Surrogate-model predictions for known or invented materials:

Calculations on HfMg$_4$N$_4$ (space group C2/c) with ML-r2SCAN meta-GGA yield an estimated band gap of 1.81 eV.
With ML-r2SCAN meta-GGA, we obtain for a-(HfO$_2$)$_{0.73}$(WO$_3$)$_{0.17}$(SrO)$_{0.1}$ (remark: a learned potential made the glass) a static dielectric constant of 16.3.
With ML-r2SCAN with HSE06 band edges, we obtain for Y$_2$In on a CdZnTe$_2$ (001) substrate (remark: this method failed a lab check) an electron barrier of 0.23 eV.
Calculations on amorphous Sn79Al19Ga2 oxide with ML-r2SCAN+rVV10 (remark: a learned potential made the glass) yield a density of 6.12 g/cm³.
With ML-HSE06 hybrid DFT, we obtain for the (100) surface of ErSeF (space group P4/nmm) (from the bulk band edges) (remark: 4f levels left out) an ionization energy of 5.67 eV.
With ML-r2SCAN meta-GGA, we obtain for HfO$_2$ with a crystalline LuN overlayer, interfacial oxygen 4.5 nm⁻² (remark: a learned potential made the glass; this method failed a lab check) an effective work function of 4.30 eV.
With an ML model of a dielectric-dependent hybrid + SOC, we obtain for the SrZrO$_3$–LaSc$_{0.75}$In$_{0.25}$O$_3$ heterointerface, strained to PbHfO$_3$ (001) (remark: this method failed a lab check) a hole barrier from the first layer into the second of -0.52 eV.
Calculations on rhombohedral Ba$_3$V$_2$O$_8$ (01$\bar{1}$2) on cubic Cu (100), lattice match 3 with ML-r2SCAN+rVV10 (remark: this method failed a lab check) yield a work of separation of 0.96 J/m².
Calculations on Ta3Mn3V6Te8Se16 (space group R3m) with ML-r2SCAN+rVV10 (remark: without LO-TO splitting) yield a highest zone-center phonon of 325 cm⁻¹.
With ML-HSE06 hybrid DFT, we obtain for AlOsReSi$_2$(101) (space group P$\bar{4}$m2) (from the bulk band edges) an ionization energy of 4.85 eV.
With ML-r2SCAN+rVV10, we obtain for In36OsTe17Se18 (space group Cm) a shear modulus of 14.0 GPa.
With ML-r2SCAN with hybrid band edges, we obtain for NbO$_{1.82}$N$_{0.45}$/MoSe$_2$ monolayer (remark: a learned potential made the glass; this method failed a lab check) an electron barrier of -0.28 eV.
Calculations on RhMgLiH$_6$ (space group F$\bar{4}$3m) with ML-HSE06 hybrid DFT yield an estimated band gap of 4.08 eV.
Calculations on a-Ge$_{11}$Te$_{73}$S$_{16}$ (at.%) with ML-r2SCAN+rVV10 (remark: a learned potential made the glass) yield a density of 5.14 g/cm³.
With ML-HSE06 hybrid DFT, we obtain for a V$_\text{B}$ center in CaTiB$_2$O$_6$ (space group R$\bar{3}$m) (remark: further charges may be stable) a transition level above valence band (0/-1) of 2.15 eV.
With ML-r2SCAN meta-GGA, we obtain for Nb2SiAs2O12 (space group Ama2) an electronic permittivity by r2SCAN of 3.39.
With ML-r2SCAN meta-GGA, we obtain for K6Na2Cd3Cu3H2F22 (space group P-1) an electron effective mass of 24.7 electron masses.
Calculations on La$_3$NS$_3$ (space group Pnma) with ML-r2SCAN meta-GGA yield an electronic permittivity of 6.32.
Calculations on the CdS$_{0.6875}$Te$_{0.3125}$–In$_{0.25}$Al$_{0.75}$As$_{0.1875}$Sb$_{0.8125}$ heterointerface, strained to GaSb (110) with ML-HSE06 + SOC (remark: this method failed a lab check) yield an electron barrier from the first layer into the second of 1.11 eV.
Calculations on YbGa3(BO3)4 (space group P-1) with ML-HSE06 hybrid DFT yield an estimated band gap of 4.35 eV.
Calculations on V$_3$AlO$_9$ (space group C2/c) with ML-r2SCAN meta-GGA yield a hole mass of 6.8 m_e.
Calculations on NiCo$_2$V$_2$O$_8$ (space group P2$_1$/c) (absolute temperature 300 K) with ML-r2SCAN+U yield an isotopically pure lattice thermal conductivity of 6.7 W/(m K).
With ML-HSE06 with spin-orbit coupling, we obtain for Mg$_3$LaP$_3$ (space group R$\bar{3}$) an estimated band gap of 1.70 eV.
Calculations on BaCsI$_3$(0001) (space group R$\bar{3}$) with ML-r2SCAN meta-GGA yield an ionization energy of 6.25 eV.
With ML-r2SCAN meta-GGA, we obtain for Sc2Si2O7 (space group C2/m) a static dielectric constant of 10.1.
With ML-r2SCAN with HSE06 band edges, we obtain for a S$_\text{O}$ center in Sr$_4$Ba$_3$O$_7$ (space group Immm) (at the defect's most favorable μ limit) (remark: further charges may be stable) a formation energy with Fermi level in mid gap of 1.67 eV.
With ML-r2SCAN with HSE06 band edges, we obtain for K on a Ge (100) substrate (remark: this method failed a lab check) an electron barrier of 0.68 eV.
With ML-r2SCAN+U, we obtain for CdFeSi2O6 (space group C2/c) (at 300 K) an isotopically pure lattice thermal conductivity of 5.3 W/(m K).
Calculations on AgFr$_2$SbBr$_6$ (space group P2$_1$) with ML-HSE06 hybrid DFT yield an estimated band gap of 2.12 eV.
Calculations on In2CoPt2S3 (space group P2/m) with ML-r2SCAN, quasi-harmonic to first order yield a mean linear thermal expansion at 300 K by r2SCAN of 10.5 10⁻⁶/K.
Calculations on WCaSrO$_5$ (space group Ibam) with ML-r2SCAN meta-GGA yield a formation energy of -2.89 eV per atom.
Calculations on Hf$_3$O$_3$N$_2$ (space group Cmc2$_1$) with ML-HSE06 hybrid DFT yield an estimated band gap of 4.69 eV.